crystal & method & remark & result \\
\hline
Mg0.0625Cd0.0625Zn0.875O/InxGa1−xN (x = 0.125) interface, (0001) orientation, at the in-plane lattice constant of ZnO & ML-HSE06 + SOC & this method failed a lab check & electron barrier from the first layer into the second 0.05 eV \\
hexagonal YGa2(10-11)/monoclinic V2O5(001) junction, fit 2 & ML-r2SCAN+rVV10 & this method failed a lab check & work of separation 2.68 J/m² \\